Rough figures, taken from calculations and perturbed at random

| formula | system | method | remark | complex binding energy (positive = bound) for (C_O-Si_Hf)′′′′ formed from C_O′′ + Si_Hf′′ [eV] |
|---|---|---|---|---|
| ferroelectric orthorhombic hafnium dioxide | Si_Hf-C_O complex | approximate HSE06 hybrid DFT | some electrons of C_O–Si_Hf(-4) may be the host's own | 0.11 |